# Machine-learning estimates for possibly hypothetical materials (not calculations)

| crystal | symmetry | theory | result |
|---|---|---|---|
| Ni16S7 | I-43m | ML-DFT (r2SCAN) | phonon free energy at 100 K 40 meV per atom |
| Y3NiSn7 | Amm2 | ML-DFT (r2SCAN) | reflectance (λ = 550 nm) 60 % |